Surrogate-model predictions

monoclinic ZrO2, nearest-neighbor pair of W in place of one Zr atom and Ca replacing a Zr atom | estimated HSE06 | binding energy (attraction positive) for Ca_Zr(-2) + W_Zr(+1) → Ca_Zr–W_Zr(-1): 0.62 eV
zircon-type HfSiO4, carbon at an oxygen site paired with copper on the hafnium site | ML-predicted HSE06 | binding energy (positive if they attract) (C_O(0) + Cu_Hf(-3) → C_O–Cu_Hf(-3)): 0.94 eV
zinc-blende GaAs (F-43m), S_As substitutional defect adjacent to interstitial Li | ML-predicted HSE06 | binding energy when E_F lies at the valence band's top: -0.44 eV
zinc-blende ZnTe, Al_Zn substitution paired with a Cu_i interstitial | ML-HSE06 (remark: shallow levels aren't counted) | transition level above valence band (+2/0): 1.51 eV
2H-AlN, Ga on Al's site next to interstitial Cr | ML-estimated HSE06 (remark: shallow levels aren't counted) | (0/-1) level measured from the valence band maximum: 5.28 eV
bulk 2H-MoS2, substitutional O on the S sublattice beside Mo in place of one S atom | estimated HSE06 | energy gain upon Mo_S(+1) + O_S(0) → Mo_S–O_S(+1): 0.15 eV
4H-SiC, diffusing Ta interstitials in charge state -1 | ML-HSE06 | kinetic barrier to long-range diffusion: 2.21 eV
α-Al2O3, Cd on Al's site next to Si on O's site | ML-estimated HSE06 | binding energy at E_F = the valence band's top: 2.04 eV
LaAlO3 (R-3c), migration of interstitial Mo, rhombohedral, charge 0 | ML-r2SCAN | kinetic barrier to long-range diffusion: 1.7 eV
CuAu-type InGaAs2, Cl_i defect paired with interstitial Mn at nearest-neighbour distance, an ordered alloy | estimated HSE06 (remark: shallow levels aren't counted) | transition level for +1/0 relative to the VBM: 0.38 eV
β-Ga2O3, F_i interstitial next to an O_i interstitial | ML-estimated HSE06 | binding energy (positive if they attract) (Fermi level at the conduction band's bottom): 0.05 eV
h-BN (P63/mmc), Ge-on-B substitution and Zr on the B sublattice side by side | estimated HSE06 (remark: shallow levels aren't counted) | -1/-2 ionization level above the VBM: 5.14 eV
wurtzite ZnO, Nb on Zn moving with a neighbouring V_Zn [0] | ML-r2SCAN | energy barrier for diffusion (excluding formation): 1.63 eV
tetragonal SrTiO3 (I4/mcm), F_O-Be_i complex | ML-HSE06 | neutral binding energy: -0.16 eV
ceria (CeO2) (Fm-3m), Ga on Ce's site next to Se on O's site | ML-estimated HSE06 (remark: shallow levels aren't counted) | ε(+3/+1) above the valence band maximum: 1.3 eV
bulk 2H-WSe2, complex of Re at a W site and Si at a Se site | ML-predicted HSE06 | energy gain upon Re_W(+1) + Si_Se(-2) → Re_W–Si_Se(-1): 1.14 eV
zinc-blende BAs, Cu on B moving with a neighbouring V_B [+1] | ML-estimated HSE06 | rate-limiting migration barrier: 3.1 eV
quartz-type GeO2, C on the Ge sublattice and one I atom in place of a host O atom on neighbouring sites | ML-estimated HSE06 | binding energy (positive if they attract) (between neutral defects): 1.56 eV
zircon (ZrSiO4), Cr_i defect directly beside a single Zr atom replacing O | surrogate HSE06 | charge-conserving binding energy for Zr_O(+2) + Cr_i(+2) → Zr_O–Cr_i(+4): 0.62 eV
periclase (MgO), B on Mg's site next to Cl on O's site | ML-predicted HSE06 (remark: shallow levels aren't counted) | 0/-1 level relative to the VBM: 6.04 eV
WS2 (P63/mmc), In interstitial carrying total charge +1, bulk 2H | estimated r2SCAN | energy barrier for diffusion (excluding formation): 1.4 eV
Hf0.5Zr0.5O2 in hafnia's polar orthorhombic form, with Hf and Zr in alternate (001) planes, Sc_Hf substitution paired with a missing Zr atom | ML-estimated HSE06 (remark: shallow levels aren't counted) | depth of the -1/-2 level below the CBM: 3.76 eV
silicon, interstitial Cr next to interstitial N | ML-predicted HSE06 | binding energy of the neutral pair: 2.17 eV
C (Fd-3m), B on C's site next to interstitial vanadium (V, which isn't a vacancy) | surrogate HSE06 hybrid DFT | pairing energy for neutral defects (> 0 is attractive): 5.25 eV